Estimated by a model fitted to DFT

ML-r2SCAN+rVV10 gives aluminum (100) grown on NdCd (110) a work of separation of 1.89 J/m².
ML-r2SCAN+rVV10 gives gold (111) grown on nickel diantimonide (110) a work of separation of 1.96 J/m².
ML-r2SCAN+rVV10 gives Fm-3m TaN(100) on I-42d CuAlSe2(110) (remark: this method failed a lab check: work of separation) a work of separation of 1.06 J/m².
ML-r2SCAN+rVV10 predicts that dicobalt silicide (100) grown on Ag2BaSnS4 (001) (remark: this method failed a lab check: work of separation) has a work of separation of 2.34 J/m².
ML-r2SCAN+rVV10 predicts that copper diselenide (001) grown on yttrium phosphate (110) (remark: this method failed a lab check: work of separation) has a work of separation of 0.36 J/m².
ML-r2SCAN+rVV10 gives iron palladium (001) grown on NdCd (110) a work of separation of 2.95 J/m².
ML-r2SCAN+rVV10 predicts that lead (100) grown on Cu2HgSiTe4 (103) (remark: this method failed a lab check: work of separation) has a work of separation of 0.64 J/m².
ML-r2SCAN+rVV10 predicts that nickel disilicide (111) grown on V3S (100) has a work of separation of 2.96 J/m².